# Estimates from a network trained on simulations (not simulated directly)

| Crystal | Symmetry | System | Functional | Remark | Result |
|---|---|---|---|---|---|
| amorphous Zr73Ba27 oxide | - | - | ML-r2SCAN+rVV10 | a learned potential made the glass | Young's modulus of elasticity 92 GPa |
| AlTi$_{4}$N$_{3}$ (0001) grown on ZrRu (100), coincidence cell 4 | - | - | ML-r2SCAN+rVV10 | this method failed a lab check | ideal work of separation 4.93 J m-2 |
| hexagonal Y$_{3}$(TeO$_{6}$)(AlO$_{3}$) | P6$_{3}$ | - | ML-r2SCAN meta-GGA | - | static relative permittivity 13.2 |
| hexagonal Cu | P6$_{3}$/mmc | single aluminum impurity atom | ML-r2SCAN meta-GGA | - | enthalpy of solution from the pure element -0.73 eV |
| Si13H20BrClO2 | P-1 | - | ML-r2SCAN+rVV10 | - | average electron effective mass 2.9 m_e |
| In$_{x}$Ga$_{1-x}$P (x = 0.75)–In$_{x}$Al$_{1-x}$P (x = 0.5625) heterointerface (substrate: GaAs(110)) | - | - | ML-HSE06+SOC | this method failed a lab check | CBM of In$_{0.5625}$Al$_{0.4375}$P relative to In$_{0.75}$Ga$_{0.25}$P 0.16 eV |
| glassy (La$_{2}$O$_{3}$)$_{0.245}$(SiO$_{2}$)$_{0.449}$(Al$_{2}$O$_{3}$)$_{0.116}$(SrO)$_{0.19}$ | - | - | ML-r2SCAN with HSE06's shift | a learned potential made the glass; this method failed a lab check | estimated E$_{g}$ (Tauc) 6.07 eV |
| monoclinic SrGaUO$_{5}$ (strontium gallium uranium oxide) | C2/c | - | ML-r2SCAN+U | without LO-TO splitting | highest-frequency Γ mode without LO–TO splitting 784 1/cm |
| TaN (11-20) (P-62m)/Ba$_{3}$P$_{2}$O$_{8}$ (0001) Schottky contact | - | - | ML-r2SCAN+rVV10 with HSE06 band edges | this method failed a lab check | electron barrier height 5.58 eV |
| MoN/c-BN (001) | - | - | ML-r2SCAN with HSE06 band edges | this method failed a lab check | electron barrier height 3.89 eV |
| In$_{0.375}$Ga$_{0.625}$As$_{0.0625}$Sb$_{0.9375}$–AlSb heterointerface (substrate: GaSb(001)) | - | - | ML-HSE06+SOC | this method failed a lab check | VBM of In$_{0.375}$Ga$_{0.625}$As$_{0.0625}$Sb$_{0.9375}$ relative to AlSb 0.53 eV |
| NaSc2InSe4 | R-3m | - | ML-r2SCAN+rVV10 | - | estimated energy band gap 0.85 eV |
| tetragonal CaPdBN | P4/nmm | interstitial Ca diffusion, path: the easiest | ML-r2SCAN on a learned potential's paths | - | diffusion energy barrier 0.96 eV |
| hexagonal RaCaCdO$_{3}$ (radium calcium cadmium oxide) | P6$_{3}$/mmc | - | ML-r2SCAN meta-GGA | - | static relative permittivity 16.6 |
| hexagonal intermetallic YPd$_{2}$Ag$_{3}$ | P6/mmm | (21-30) facet | ML-r2SCAN meta-GGA | - | work function Φ 3.92 eV |
| hexagonal ordered Hf$_{0.5}$Ti$_{0.5}$As | P-6m2 | - | ML-r2SCAN meta-GGA | - | enthalpy of formation -1.12 eV/atom |